ML estimates (not simulated directly).

| Crystal | Symmetry | Case | Theory | Result |
|---|---|---|---|---|
| HfY4N4 (hafnium yttrium nitride) | I4/m | (101) facet | ML-DFT-r2SCAN | surface energy γ 1.6 J/m² |
| SrIr3Si2 (strontium iridium silicide) | Imma | (010) facet | ML-DFT-r2SCAN | work function Φ 3.3 eV |
| Na12Fe3Ag6O11 (sodium iron silver oxide) | R3m | - | ML-DFT-HSE06 | predicted electronic band gap 1.4 eV |
| InAlAs2(001) contacted by AuPb2 | - | - | ML-DFT-r2SCAN | interface energy E_int 0.6 J/m² |